Approximate values from a learned model for real and hypothetical materials (not first-principles results).

With ML-HSE06, we obtain for Na4AgI5 (#82) a predicted VBM–CBM gap of 4.15 eV.